At the ML-r²SCAN+rVV10 with HSE06 band edges level, AgScSe2(10-12) [P-3m1] deposited on HfO2(001) [P42/nmc] shows a valence band offset Ev(AgScSe2) − Ev(HfO2) of 3.9 eV.

At the ML-r2SCAN level, ZnRb2 (space group Fd-3m) shows an estimated VBM–CBM gap of 0.0 eV.

According to ML-r²SCAN+rVV10, RbTeSe3 (space group C2/c) has an estimated VBM–CBM gap of 0.9 eV.

At the ML-r2SCAN level, NbGa3 (space group P4/mmm) shows an estimated VBM–CBM gap of 0.0 eV.

According to ML-r2SCAN, Zr8B5AsN4 (11-20) (space group P63/mmc) has a surface energy γ of 2.3 J/m2.

According to an ML model of the study of adsorption in HSE06 (starting from r²SCAN's structures), HfOsIrIn (100) (space group F-43m) has an E_ads(N) from HSE06 of -1.0 eV.

According to ML-r2SCAN, ScMn6Ge6 (space group Imm2) has a ΔEf of -0.2 eV atom⁻¹.

According to ML-r²SCAN+rVV10, monolayer GaS on a Ta2Se electrode has an unrelaxed interfacial cleavage energy of 0.3 J/m2.

At the ML-r2SCAN level, Rh2AuIn2 (space group P4/mbm) shows a G of 42 GPa.

According to ML-HSE06, amorphous As17Ge9S44Se30 (remark: a learned potential made the glass) has an estimated band gap (tail states excluded) of 2.7 eV.

According to an ML model of a dielectric-dependent hybrid+SOC, the KSb0.5Ta0.5O3–Ba0.5Sr0.5Hf0.25Ti0.75O3 heterointerface on CaZr0.75Ti0.25O3(001) (remark: this method failed a lab check) has a conduction band offset Ec(Ba0.5Sr0.5Hf0.25Ti0.75O3) − Ec(KTa0.5Sb0.5O3) of -0.9 eV.

According to ML-r²SCAN+U, IrV3O9 (001) (space group C2/c) has a surface energy γ of 0.9 J/m2.

According to ML-r2SCAN, the (100) surface of AgMgNi2 (space group Fm-3m) has a surface energy γ of 1.5 J/m2.

At the ML-r2SCAN level, Y3Ti10Mo18N16 (space group P-6m2) (remark: without LO-TO splitting) shows a highest Γ-point phonon frequency of 650 cm^-1.

According to ML-r²SCAN with hybrid band edges, a film of Sm2O3 on InAs (remark: a learned potential made the glass; this method failed a lab check; 4f levels left out) has a conduction band discontinuity (Sm2O3 relative to InAs) of 2.9 eV.

According to ML-HSE06, C11H14N2O4 (space group P21) has an estimated VBM–CBM gap of 4.1 eV.